# Surrogate-model predictions for materials that may not exist (not first-principles results)

With ML-HSE06, we obtain for amorphous gallium-tellurium-selenium (16 at.% Ga, 60 at.% Te and 24 at.% Se) (remark: a learned potential made the glass) an estimated Eg excluding tail states of 1.32 eV.
With ML-r2SCAN with HSE06 band edges, we obtain for Rh3Se8 on top of gallium antimonide (100) (remark: this method failed a lab check) an electron injection barrier of 0.39 eV.
Calculations on Ge7Mg16O40Pb (Cm) with ML-r²SCAN yield an estimated energy band gap of 2.57 eV.
Calculations on NdTiNbO6 (neodymium titanium niobium oxide) (P4_2nm) with ML-HSE06 yield an electronic dielectric constant of 4.99.